Surrogate-model predictions

ML-predicted r2SCAN+rVV10 run on Pt(001) coating on BeAl2O4(100) (olivine structure) (remark: this method failed a lab check: a work of adhesion's change between two substrates) finished: work of separation W_sep = 1.8 J/m^2
ML-predicted r2SCAN+rVV10 run on Sr(001) coating on GeO2(101) (rutile structure) (remark: this method failed a lab check: a work of adhesion's change between two substrates) finished: work of separation W_sep = 3.3 J/m^2
ML-predicted r2SCAN+rVV10 run on Y2C(0001) on Os(10-11) finished: work of separation W_sep = 3.9 J/m^2
ML-predicted r2SCAN+rVV10 run on Sr(111) coating on Si-terminated V3Si(111) (A15 structure) (remark: this method has passed no lab check, and failed one on pairs that react) finished: work of separation W_sep = 1.7 J/m^2
ML-predicted r2SCAN+rVV10 run on AcOCl(001) on FeGa3(001) finished: work of separation W_sep = 0.4 J/m^2
ML-predicted r2SCAN+rVV10 run on NbRu(101) on CuMnAs(100) finished: work of separation W_sep = 3.4 J/m^2
ML-predicted r2SCAN+rVV10 run on CrSb(0001) on YCu5(0001) finished: work of separation W_sep = 2.2 J/m^2
ML-predicted r2SCAN+rVV10 run on ScAlO3(001) on Na2Te(110) finished: work of separation W_sep = 0.9 J/m^2
ML-predicted r2SCAN+rVV10 run on PtAl(110) on TaN(11-20) (P-62m) finished: work of separation W_sep = 2 J/m^2
ML-predicted r2SCAN+rVV10 run on P63mc Ru7B3(0001) on R-3m PtCoO2(0001) finished: work of separation W_sep = 5.6 J/m^2
ML-predicted r2SCAN+rVV10 run on Pt(001) coating on Si-terminated W5Si3(110) (W5Si3 structure) (remark: this method has passed no lab check, and failed one on pairs that react) finished: work of separation W_sep = 4.4 J/m^2
ML-predicted r2SCAN+rVV10 run on HfB2(11-20) on LaCu2(10-11) finished: work of separation W_sep = 3.3 J/m^2